A machine-learned model estimated all of the following values to approximate the stated functional; they are not calculations or measurements. Some random noise has been added.

The complex binding energy (sum of the two neutral formation energies minus that of the neutral pair) for InGaAs2 with Bi at a site normally held by In sitting right next to a single Zr atom replacing In, according to ML-HSE06, is 0.4 eV.
For the Cr_Mo substitutional defect as a nearest neighbour of As occupying one S site in bulk 2H-MoS2, the binding energy (separated minus paired, all defects neutral) expected from ML-HSE06 is 0.4 eV.
ML-HSE06 predicts the defect binding energy (pair and separate parts all uncharged, positive means bound) for Mo at an interstitial site and an interstitial Ag atom in adjacent positions in the zinc-blende InP lattice to be 0.4 eV.
Using ML-HSE06, we find that the binding energy (neutral pair relative to its separate neutral parts, positive if bound) for the first-neighbour pair formed by the O vacancy and Mg occupying one Be site in wurtzite BeO is 0.3 eV.
Within the ML-HSE06 approximation, the pairing energy (isolated neutral defects minus neutral pair, positive if bound) for a complex of C substituting for P and a single Si atom replacing P at nearest-neighbour separation in GaP takes the value about -0.01 eV.
The ML-HSE06 result for the binding energy (neutral pair relative to its separate neutral parts, positive if bound) of the B interstitial with an extra Ni atom between lattice sites as its nearest neighbour in 3C-SiC is about 1.4 eV.
Q: What is the ML-HSE06 pair binding energy for 3C-SiC with the Hf_i defect sitting right next to an interstitial Nb atom (remark: all defects neutral)? A: 3.3 eV.
In this work, the pair binding energy (neutral charge states, negative if unbound) for the first-neighbour pair formed by a vacancy on the Mo sublattice and a single S adatom in monolayer MoSe2 at the ML-HSE06 level is 1.9 eV.
The neutral-pair binding energy (positive when the pair is more stable than its separate neutral parts) that ML-HSE06 assigns to an extra Co atom between lattice sites immediately neighbouring a single S interstitial in zinc-blende GaP is 1.87 eV.
Within the ML-HSE06 approximation, the neutral-state binding energy for the 1NN complex of Au substituting for B with one H atom in an interstitial position in BAs (F-43m) takes the value 1.9 eV.
